ML-r2SCAN+rVV10 gives amorphous Si43Al39Y18 oxide (remark: a learned potential made the glass) a mass density ρm of 3.2 g/cm^3.
ML-r2SCAN+rVV10 gives glassy La2O3-SiO2-Ta2O5 (32.2 mol% La2O3 and 7.7 mol% Ta2O5, balance SiO2) (remark: a learned potential made the glass) a mass density ρm of 5.1 g/cm^3.